Surrogate-model predictions

| Crystal | Functional | Work of separation (WoS) [J/m2] |
|---|---|---|
| Pm-3m PaIr3(100) on I4/mmm SrGa4(101) | ML-estimated r2SCAN+rVV10 | 4.1 |